Cu(001) in contact with orthorhombic perovskite-type LaScO3(100) by ML-r²SCAN+rVV10 with HSE06 band edges -> Schottky barrier height for electrons 2.28 eV
Ga(010) in contact with In2O3(01−12) (corundum type) by ML-r²SCAN+rVV10 with HSE06 band edges -> Schottky barrier height for electrons -0.43 eV
Ru(0001) in contact with zinc blende-type BP(110) by ML-r²SCAN+rVV10 with HSE06 band edges -> Schottky barrier height for electrons 1.39 eV
Cu(111) on TiO2(110) (brookite structure) by ML-r²SCAN+rVV10 with HSE06 band edges -> Schottky barrier height for electrons 0.41 eV
Pd(111) in contact with Sr-terminated orthorhombic perovskite-type SrHfO3(101) by ML-r²SCAN+rVV10 with HSE06 band edges -> Schottky barrier height for electrons 3.27 eV
Sb(0001) on Hf-ended SrHfO3(010) (orthorhombic perovskite structure) by ML-r²SCAN+rVV10 with HSE06 band edges -> Schottky barrier height for electrons 3.36 eV
Cu(001) in contact with thortveitite-type Y2Si2O7(110) by ML-r²SCAN+rVV10 with HSE06 band edges -> Schottky barrier height for electrons 2.38 eV
Fe(110) in contact with thortveitite-type Y2Si2O7(110) by ML-r²SCAN+rVV10 with HSE06 band edges -> Schottky barrier height for electrons 2.20 eV